Machine-learning estimates for real and hypothetical materials (not simulated directly):

Within ML-r2SCAN, Ba3Ag7Ga2 in R-3m is found to have an unscreened Drude plasma energy of 3.18 eV.

Ag2Sb4S7 in C2/c was studied in ML-r2SCAN+rVV10, where its elastic stiffness C13 equals 20 GPa.

Within ML-r2SCAN, NaMgP in F-43m (300 K) is found to have a lattice contribution to the thermal conductivity with 100 nm grains of 4.4 W/m-K.

Sr4Mg3 in R-3 was studied in ML-r2SCAN, where its optical reflectivity R at 650 nm equals 64.7 %.

Within ML-r2SCAN+U, Yb3Cu14GeS6O35 in C2/m is found to have a paramagnetic Curie temperature θp of -3 K.

RbBePO4 in Pnma was studied in ML-r2SCAN with spin–orbit coupling, where its spin splitting ΔCB equals 0.0 meV.

AgLaAu4 in Immm was studied in ML-r2SCAN, where its density of states at the Fermi level with spin-orbit coupling equals 0.410 per eV per atom.

ThCoC in P4_2/mmc was studied in ML-r2SCAN, where its CIE 1976 lightness equals 76.8.